A fitted model's guesses (not first-principles results):

At the ML-r2SCAN+rVV10 level, a-Ga0.87Al0.13O1.5 (remark: a learned potential made the glass) shows an elastic modulus of 122 GPa.